The numbers that follow are not calculations or measurements: all are machine-learned estimates of what the specified method would give. Some random noise has been added.

[ML-predicted HSE06] The Eb (neutral defects, positive means attraction) for interstitial Pd next to interstitial Sc in diamond cubic Si (Fd-3m) is about 1.1 eV.
The ML-predicted HSE06 data give the binding energy (isolated defects minus complex) for neutral pair from neutral constituents for interstitial Au next to interstitial Pd in zinc-blende SiGe (F-43m, an ordered alloy) as 1.2 eV.
ML-predicted HSE06 puts the Eb (neutral pair from neutral constituents, positive = bound) for C on Ge's site next to interstitial S in zinc-blende SiGe (F-43m, an ordered alloy) at 0.7 eV.
For the defect in Si-I made by adding an extra fluorine atom between lattice sites to a vacancy whose nearest neighbours include one C (remark: all defects neutral), we find the ML-predicted HSE06 interstitial trapping energy to be about 2.6 eV.
For the pairing energy for neutral defects (positive if bound) of a Li–Li defect pair (Li_Ge–Li_i) in zincblende Si0.5Ge0.5 (an ordered alloy), ML-predicted HSE06 yields 1.7 eV.
Going by ML-predicted HSE06, the pair binding energy (neutral pair from neutral constituents, positive = bound) for the Ba_Si–Hf_Si center in zinc-blende SiGe (F4̄3m, #216, an ordered alloy) should be about 1.21 eV.
Question: For Mn on Ge's site next to interstitial Au in diamond-cubic Ge (Fd-3m), what is the association energy for neutral pair from neutral constituents (energy released on pairing) in ML-predicted HSE06? Answer: 1.9 eV.
For the sequential binding energy (energy with which the preformed neutral cluster holds one further neutral interstitial) for the defect in silicon-I made by adding the Pt_i defect to the vacancy-dopant cluster Ge2V, the ML-predicted HSE06 value is 4.69 eV.
Note on a Bi–Sb defect pair (Bi(Si)–Sb(Ge)) in zinc-blende SiGe (an ordered alloy): Eb (neutral defects, energy cost of separating the pair) with ML-predicted HSE06 is 0.3 eV.
The predicted pair binding energy (neutral pair from neutral constituents, positive = bound) for Ga_Ge-Br_Si in zinc-blende Si0.5Ge0.5 (ordered alloy), using ML-predicted HSE06, is 1.5 eV.
The predicted total complex binding energy (summed formation energies of the neutral constituents minus that of the neutral cluster) for the vacancy-dopant cluster Ga3V in diamond-cubic Ge, using ML-predicted HSE06, is about 1.5 eV.
